Read every value below as a machine-learned estimate of what the stated method would give, not as a calculation or measurement. Some random noise has been added.

The ML-HSE06 functional places the pair binding energy for a defect pair in bulk 2H-MoS2 with the Ni-on-Mo substitution next to substitutional Mn on the Mo site (remark: all defects neutral) at about 0.8 eV.
Evaluating the neutral-state binding energy for the F interstitial and the Sc interstitial side by side in silicon with ML-HSE06 gives 1.05 eV.
Density functional theory with ML-HSE06 puts the pairwise binding energy for Ga occupying one Ge site adjacent to an extra Sc atom between lattice sites in SiGe, ordered as zinc blende (the real alloy is random) (remark: all defects neutral) at about 1.8 eV.
We report the ML-r2SCAN relaxed work of adhesion for the Bi(0001)/monoclinic tungsten trioxide-type WO3(001) stack with 6.5 atoms of F per square nanometre between the layers (remark: not checked against measurements) as 0.63 J/m².
We report the ML-r2SCAN relaxed work of separation for a layer of Sb(0001) on a substrate of Sr-ended cubic perovskite-type SrMoO3(001) with an amount of H equivalent to 2.14 ML sandwiched between them (remark: not checked against measurements) as 0.1 J/m2.
Question: For an extra Nb atom between lattice sites next to an interstitial W atom in rutile TiO2, what is the neutral-pair binding energy (positive when the pair is more stable than its separate neutral parts) in ML-HSE06? Answer: about -0.3 eV.
The ML-r2SCAN result for the best-site segregation energy (interface minus semiconductor interior) of the YPb3/Ge(001) interface with one Cr atom in an interstitial position (remark: an idealized interface) is -3.0 eV.
The ML-r2SCAN prediction for the minimum segregation energy (interface minus semiconductor interior, at the most favourable site) of substitutional Bi on the Si site at the Rh2Si (Co2Si type)/SiGe(001) interface (remark: an idealized interface) is -1.30 eV.
The ML-HSE06 value of the trap binding energy (last interstitial only, all species neutral, positive if trapped) for the Cr interstitial bound to a vacancy decorated with two Mg on adjacent substitutional sites in silicon is 2.3 eV.
Turning to Cu(111) on anti-CdI2-type Nb2C(01-11) with N at a coverage of 0.17 ML between them (remark: this method has passed no lab check, and failed one on pairs that react), the ML-r2SCAN+rVV10 interfacial work of separation amounts to about 1.9 J/m2.
The ML-HSE06 data give the neutral-state binding energy for one Hf atom in an interstitial position with Cd occupying one Zr site as its nearest neighbour in ZrO2 (P21/c) as about 7.15 eV.
The relaxed separation energy per unit area obtained with ML-r2SCAN+rVV10 for Ag(001) in contact with rutile-type MgF2(110) across an interface containing 1.0e15 atoms/cm² of H (remark: this method failed a lab check: a work of adhesion's change between two substrates) is 0.3 J/m².
The segregation energy (dopant energy at the best interface site minus that inside the semiconductor) obtained with ML-r2SCAN for an interface between amorphous Sc0.9Si0.1O1.55 and Ge(001) containing the Na_i defect (remark: an idealized interface; a learned potential made the glass) is -4.17 eV.
In the case of amorphous SrO on SiGe(001) with the Zn interstitial at the interface (remark: an idealized interface; a learned potential made the glass), the dopant segregation energy from ML-r2SCAN is about -1.48 eV.
